Approximate values from a learned model for possibly hypothetical materials (not calculations)

A S<sub>i</sub> center in BeS (R3m) was studied in ML-r2SCAN with HSE06 band edges (remark: further charges may be stable), where its transition level above valence band (+1/0) equals 0.78 eV. Within ML-r2SCAN with hybrid band edges, a-Pr<sub>0.7</sub>Si<sub>0.3</sub>O<sub>1.65</sub> deposited on InAs (remark: a learned potential made the glass; this method failed a lab check; 4f levels left out) is found to have an electron barrier of 3.67 eV. A V<sub>N</sub><sup>×</sup> center in NaB<sub>3</sub>C<sub>24</sub>N<sub>6</sub> (I-42m) (N-rich) was studied in ML-DFT (r2SCAN), where its formation energy equals 3.83 eV. Within ML-hybrid DFT (HSE06), amorphous Se-Ge-Ga (14 at.% Ge and 9 at.% Ga, balance Se) (remark: a learned potential made the glass) is found to have a predicted gap without tail states of 2.13 eV. Ba5TeS4 (Pbcm) was studied in ML-r2SCANh (remark: without LO-TO splitting), where its highest zone-center phonon equals 234 cm-1. K5PaS5 (C2/m) was studied in ML-r2SCAN+rVV10, where its predicted band gap equals 2.11 eV. Er2MoS6 (I41/acd) was studied in ML-DFT (r2SCAN) (remark: 4f levels left out), where its predicted band gap equals 0.52 eV. Within ML-r2SCAN+rVV10, the Ru<sub>3</sub>GeS<sub>6</sub> homobilayer (remark: this method failed a lab check) is found to have a work of separation of 0.423 J/m². Within ML-DFT (r2SCAN), c-BN(110) contacted by Rh<sub>2</sub>Ge is found to have an interface energy of 3.80 J/m². A (11-23)-oriented surface of CuInP<sub>2</sub>Se<sub>6</sub> (R-3) was studied in ML-r2SCAN+rVV10, where its ionization potential equals 5.55 eV. Within ML-r2SCAN+rVV10 with HSE06 band edges, I41/amd YPO4(100) on P63mc ZnO(11-20) is found to have a valence offset (film less substrate) of -1.39 eV. Antimony diffusion via vacancies in Ba<sub>7</sub>SbSe<sub>5</sub> (Cmcm) (path: the easiest) was studied in ML-r2SCAN+rVV10 on a learned potential's paths, where its migration barrier equals 1.95 eV. Within ML-DFT (r2SCAN), the (10-11) surface of Y2SiTe4 (R-3m) (from the bulk band edges) is found to have an ionization potential of 5.24 eV. Within ML-DFT (r2SCAN), RbAgC<sub>2</sub> (P4/mmm) is found to have an electron effective mass of 0.50 m_e. Within ML-DFT (r2SCAN), Sr7CaGe4 (P42/mnm) is found to have an electronic permittivity of 12.9. Within ML-r2SCAN+rVV10 with HSE06 band edges, a Ga<sub>Sb</sub> center in Ba<sub>3</sub>Sr<sub>3</sub>Sb<sub>2</sub>N<sub>2</sub> (P6<sub>3</sub>/mmc) (in the growth that favours it most) (remark: further charges may be stable) is found to have a formation energy with Fermi level in mid gap of 1.51 eV. amorphous Sn-Si-In-O (cation ratio Sn:Si:In = 85:9:6) was studied in ML-DFT (r2SCAN) (remark: a learned potential made the glass), where its static dielectric constant equals 13.9. Within ML-r2SCAN+rVV10, CdBr<sub>2</sub> (Pa-3) is found to have a formation energy of -1.01 eV/atom. Within ML-DFT (r2SCAN), a V<sub>La</sub><sup>×</sup> center in LaGaSi<sub>2</sub> (P-3m1) (La-rich) is found to have a formation energy of 3.86 eV. GaN(0001) contacted by NbPt<sub>2</sub> was studied in ML-r2SCAN with HSE06 band edges (remark: this method failed a lab check), where its electron barrier equals 1.03 eV. YTa4Ge2 (I41/acd) was studied in ML-DFT (r2SCAN), where its plasma frequency equals 3.12 eV. monolayer SnSe2 on RhTe2 was studied in ML-r2SCAN+rVV10, where its unrelaxed work of separation equals 0.33 J/m². Within ML-hybrid DFT (HSE06), Sr<sub>4</sub>Hf<sub>3</sub>Si(BO<sub>3</sub>)<sub>8</sub> (R-3) is found to have a predicted band gap of 6.98 eV. a monoclinic ZrSe<sub>3</sub>(001)/tetragonal ScVO<sub>4</sub>(100) junction was studied in ML-r2SCAN+rVV10 with HSE06 band edges, where its valence offset (film less substrate) equals 2.84 eV.